Learned estimates of DFT results for real and hypothetical materials (not simulated directly)

With ML-r²SCAN, we obtain for Zr₂GaSi₂ (C2/c) an imaginary part of the dielectric constant due to interband transitions at 0.75 eV of 39. With ML-r²SCAN, we obtain for CrCu₆₃ (Fm3̄m) an imaginary part of the dielectric constant due to interband transitions at 0.75 eV of 31. Calculations on La3YZn6Cu2Ag16 (I4/mmm) with ML-r²SCAN yield an imaginary part of the dielectric constant due to interband transitions at 0.75 eV of 65. With ML-r²SCAN, we obtain for Ta₄Pd (Cmmm) an imaginary part of the dielectric constant due to interband transitions at 0.75 eV of 67. Calculations on Ta₂Se₃Ni₃ (Pmmm) with ML-r²SCAN yield an imaginary part of the dielectric constant due to interband transitions at 0.75 eV of 16. With ML-r²SCAN, we obtain for Mg₁₂Ta₃Zn₆Te₄Mo₂ (P4/nmm) an imaginary part of the dielectric constant due to interband transitions at 0.75 eV of 19. Calculations on Rh₆Sc₂Si (C2/m) with ML-r²SCAN yield an imaginary part of the dielectric constant due to interband transitions at 0.75 eV of 64. With ML-r²SCAN, we obtain for VBiGe (P4/nmm) an imaginary part of the dielectric constant due to interband transitions at 0.75 eV of 29.